Ga5P2PdSe5 (space group P-1), substitutional C on the P site; ML-hybrid DFT (HSE06) (remark: further charges may be stable); transition level above valence band (0/-1) 0.14 eV
Fe2CoGa (space group F-43m); ML-DFT (r2SCAN); resistivity at 300 K 12.3 μΩ cm
Sr(SeCN)2 (space group C2/c), interstitial Se; ML-hybrid DFT (HSE06) (remark: further charges may be stable); transition level above valence band (+1/0) 0.54 eV
stack with a mixed oxide of samarium (75%) and lead (25%) between amorphous SiO2 and amorphous HfO2; ML-DFT (r2SCAN) (remark: a learned potential made the glass; this method failed a lab check; the HfO2 is largely crystalline); threshold shift -0.632 V
stack with a mixed oxide of radium (75%) and molybdenum (25%) between amorphous SiO2 and amorphous HfO2; ML-DFT (r2SCAN) (remark: a learned potential made the glass; this method failed a lab check; the HfO2 is largely crystalline); threshold shift -1.029 V
(10-1)-oriented HgSn(AsO4)2 surface (space group C2/m); ML-DFT (r2SCAN); ionization potential 8.09 eV
BaErScTiO6 (space group R3); ML-DFT (r2SCAN); static dielectric constant 33.5
CaGa2Se4 (calcium selenogallate) (space group Fddd), (001) slab; ML-r2SCAN+rVV10; surface energy 0.50 J/m2